Machine-learning estimates, not calculations

* hexagonal gallium nitride, titanium–manganese defect pair (Ti_Ga–Mn_Ga): surrogate HSE06 (remark: shallow levels aren't counted) (+/0) defect level above the top of the valence band 1.14 eV
* tetragonal strontium titanate [I4/mcm], zinc–phosphorus defect pair (Zn_Ti–P_Sr): ML-HSE06 (remark: shallow levels aren't counted) (+/-) defect level above the top of the valence band 2.03 eV
* C (carbon) [Fd-3m], strontium–hydrogen defect pair (Sr_C–H_C): ML-predicted HSE06 (remark: shallow levels aren't counted) (0/-) defect level above the top of the valence band 2.1 eV
* HfZrO4 [Pc], Na on Zr's site next to Si on Zr's site, an ordered alloy: estimated HSE06 (remark: shallow levels aren't counted) (0/-) defect level above the top of the valence band 0.96 eV
* baddeleyite-type hafnium oxide, potassium–silicon defect pair (K_i–Si_Hf): ML-HSE06 (remark: shallow levels aren't counted) (+/0) defect level above the top of the valence band 4.53 eV
* wurtzite aluminum nitride, yttrium–tellurium defect pair (Y_Al–Te_N): estimated HSE06 (remark: shallow levels aren't counted) (2+/+) defect level above the top of the valence band 0.9 eV
* alpha-quartz silica [P3221], chromium–fluorine defect pair (Cr_i–F_O): estimated HSE06 (remark: shallow levels aren't counted) (0/-) defect level above the top of the valence band 6.04 eV
* monoclinic zirconia [P21/c], iron–carbon defect pair (Fe_i–C_Zr): ML-HSE06 (remark: shallow levels aren't counted) (3+/2+) defect level above the top of the valence band 1.59 eV
* cubic indium oxide, manganese–beryllium defect pair (Mn_In–Be_In): ML-predicted HSE06 (remark: shallow levels aren't counted) (+/0) defect level above the top of the valence band 1.14 eV
* 4H-silicon carbide [P63mc], cobalt–sulfur defect pair (Co_i–S_C): ML-predicted HSE06 (remark: shallow levels aren't counted) (2+/+) defect level above the top of the valence band 1.55 eV
* beta-gallium oxide, chromium–rhenium defect pair (Cr_i–Re_Ga): ML-HSE06 (remark: shallow levels aren't counted) (+/0) defect level above the top of the valence band 3.61 eV
* zinc-blende gallium arsenide, iron–chlorine defect pair (Fe_i–Cl_i): ML-predicted HSE06 (remark: shallow levels aren't counted) (0/-) defect level above the top of the valence band 1.07 eV